Estimated by a model fitted to DFT

Within surrogate r2SCAN, Co migration by the vacancy mechanism in TiSi2 [Fddd] (C54, on Si's site, paired with a vacancy of Si) is found to have a long-range migration barrier of 1.15 eV.

Within estimated HSE06, the Ga_Hf-P_Hf pair in HfZrO4 [Pc] (an ordered alloy) is found to have a binding energy, neutral complex from neutral partners of 4.24 eV.

Within estimated HSE06, sulfur replacing an oxygen atom paired with tantalum on the aluminum site in α-Al2O3 is found to have a binding energy when E_F lies at the valence band's top of -2.17 eV.

Within ML-HSE06, a Li atom occupying a Ga site beside a B atom occupying a Ga site in β-Ga2O3 is found to have a binding energy when E_F lies at the host's own trapped hole's level of 0.62 eV.

Within ML-predicted HSE06, the Ge_Al-P_N pair in wurtzite AlN [P63mc] is found to have a binding energy of the complex formed via Ge_Al(+1) + P_N(0) → Ge_Al–P_N(+1) of 0.46 eV.

Within ML-r2SCAN, interstitially diffusing N with charge -3 in In2O3 [Ia-3] (bixbyite) is found to have a migration energy of 2.15 eV.

A nearest-neighbor pair of a potassium interstitial and substitutional indium on the carbon sublattice in 4H-SiC [P63mc] was studied in surrogate HSE06 (remark: shallow levels aren't counted), where its transition level above valence band (+1/0) equals 1.15 eV.

A complex of Ga substituting for Ti and N on the O site in anatase TiO2 was studied in surrogate HSE06, where its binding energy (positive if they attract) (Ga_Ti(-1) + N_O(+5) → Ga_Ti–N_O(+4)) equals 1.2 eV.

The complex formed by a vanadium interstitial and Mg at a substitutional site in diamond (C) was studied in estimated HSE06 (remark: shallow levels aren't counted), where its acceptor level (0/-) above E_v equals 3.66 eV.

Within ML-predicted HSE06, a nearest-neighbor pair of tantalum replacing a gallium atom and phosphorus at a gallium site in zinc-blende GaAs is found to have a reaction energy gain for P_Ga(0) + Ta_Ga(+1) → P_Ga–Ta_Ga(+1) of 0.42 eV.

A nearest-neighbor pair of a copper interstitial and interstitial beryllium in hexagonal La2O3 was studied in estimated HSE06, where its binding energy for Be_i(0) + Cu_i(+1) → Be_i–Cu_i(+1) equals 0.38 eV.

C_O with a neighbouring V_O in the -2 charge state in bixbyite Sc2O3 was studied in estimated HSE06, where its energy barrier for diffusion (excluding formation) equals 2.99 eV.

A nearest-neighbor pair of a Be_i interstitial and hafnium at a silicon site in alpha-quartz SiO2 [P3221] was studied in ML-estimated HSE06, where its binding energy associated with Hf_Si(-1) + Be_i(0) → Hf_Si–Be_i(-1) equals 0.63 eV.

Within estimated HSE06, substitutional Sc on the Hf sublattice next to a N atom at an interstitial site in monoclinic HfO2 [P21/c] is found to have a binding energy associated with Sc_Hf(-1) + N_i(+1) → Sc_Hf–N_i(0) of 0.62 eV.

F on P moving with a neighbouring V_P carrying total charge -1 in GaP (zinc-blende) was studied in ML-estimated r2SCAN, where its migration energy equals 2.59 eV.

Mo on Ga's site next to interstitial Ga in wurtzite GaN was studied in ML-HSE06, where its complex binding energy with E_F at the valence band's top equals -2.87 eV.

A vacancy on the La sublattice as a nearest neighbour of substitutional K on the Al site in rhombohedral perovskite LaAlO3 was studied in estimated HSE06, where its Fermi-level-dependent binding energy at the conduction band's bottom equals -0.35 eV.

The -3 state of substitutional Lu on the Y sublattice diffusing with a Y vacancy in bixbyite Y2O3 was studied in surrogate HSE06, where its migration energy equals 2.95 eV.

Within ML-HSE06, the In_Si-Ni_Si pair in silicon (remark: shallow levels aren't counted) is found to have a depth of the +1/0 level below the CBM of 0.72 eV.

Sn substituting N and migrating via a N vacancy in TiN (rock-salt) was studied in estimated r2SCAN, where its activation energy for migration equals 4.01 eV.

Within ML-HSE06, a complex of niobium replacing a silicon atom and substitutional sulfur on the nitrogen sublattice in Si2N2O [Cmc21] (remark: shallow levels aren't counted) is found to have a location of ε(0/-2) above the valence band edge of 5.72 eV.

Within surrogate HSE06, a nearest-neighbor pair of substitutional Li on the Si sublattice and substitutional Ge on the Si sublattice in beta-Si3N4 (remark: shallow levels aren't counted) is found to have a E(-3/-5) − E_VBM of 5.74 eV.

Vacancy-mediated barium diffusion in SnO2 [P42/mnm] (rutile, on Sn's site, paired with a vacancy of Sn, charge -6) was studied in ML-predicted r2SCAN, where its rate-limiting migration barrier equals 2.93 eV.

Sb on Si's site next to Se on Si's site in zinc-blende SiGe (an ordered alloy) was studied in ML-estimated HSE06 (remark: shallow levels aren't counted), where its transition level below conduction band (+1/0) equals 0.03 eV.

Within ML-HSE06, a pair made of Zr-site Hf and a vanadium interstitial in monoclinic ZrO$_2$ [#14] is found to have an association energy (positive if bound) for $\mathrm{Hf_{Zr}}$[0] + $\mathrm{vanadium_{i}}$[0] → ($\mathrm{Hf_{Zr}}$-$\mathrm{vanadium_{i}}$)[0] of 0.05 eV.

Ta substituting for Ga immediately neighbouring the Li interstitial in InGaZnO4 [P2/m] (an ordered alloy) was studied in ML-HSE06, where its binding energy for E_F pinned at the valence band's top equals -0.56 eV.

A nearest-neighbor pair of hafnium at a gallium site and substitutional iron on the gallium sublattice in CuAu-I ordered InGaAs2 [P-4m2] (an ordered alloy) was studied in estimated HSE06, where its binding energy (positive if they attract) (Fe_Ga(-1) + Hf_Ga(+1) → Fe_Ga–Hf_Ga(0)) equals 0.36 eV.

Interstitial C next to interstitial H in diamond-cubic Ge [Fd-3m] was studied in ML-predicted HSE06 (remark: shallow levels aren't counted), where its E(+1/0) − E_VBM equals 0.27 eV.

Within ML-predicted HSE06, Ge on Mg's site next to Sc on Mg's site in rock-salt MgO (remark: shallow levels aren't counted) is found to have a +3/+1 ionization level above the VBM of 3.79 eV.

The nearest-neighbour pair of a single C atom replacing W and the Mo_W substitutional defect in 2H-WSe2 was studied in surrogate HSE06, where its binding energy (positive if they attract) (Fermi level at mid-gap) equals -0.01 eV.